Task: estimate the ML-r2SCAN+rVV10 with HSE06 band edges result for the MoS2(0001) (P63/mmc)/AlAs(100) (F-43m) heterointerface.
Answer: barrier height for holes going from the film to the substrate -0.5 eV

Q: What does ML-r2SCAN+rVV10 with HSE06 band edges give for the CuBr(110) (F-43m)/YSF(10-10) (P63/mmc) heterointerface?
A: The barrier height for holes going from the film to the substrate is 1.4 eV.

Q: What does ML-r2SCAN+rVV10 with HSE06 band edges give for the CuSbS2(100) (Pnma)/BaTiO3(210) (P4mm) heterointerface?
A: The barrier height for holes going from the film to the substrate is 1.9 eV.

Q: What does ML-r2SCAN+rVV10 with HSE06 band edges give for the RuIn3(101) (P42/mnm)/Al2TiO5(010) (Cmcm) heterointerface?
A: The barrier height for holes going from the film to the substrate is 3.9 eV.